These calculated values have been blurred a little, so none is exact

4H-SiC (P63mc), B on C's site next to B on C's site; approximate HSE06; binding energy (neutral defects, positive if bound) 0.94 eV
monoclinic HfO2, N_O–Nb_Hf; approximate HSE06; binding energy (n-type limit, EF = Ec, positive if bound) -0.26 eV
monoclinic ordered Hf0.5Zr0.5O2 (Pc, #7), C_O–F_O, ordered alloy phase; approximate HSE06 (remark: the host may rearrange around C_O–F_O(+5)); Ec − ε(3+/5+) 2.57 eV
alpha-Al2O3 (R-3c, #167), Ca_Al–Mg_Al; approximate HSE06 (remark: the host may rearrange around Ca_Al–Mg_Al(+1)); binding energy (Ca_Al^1+ + Mg_Al^0 ⇌ (Ca_Al-Mg_Al)^1+, positive if bound) 0.61 eV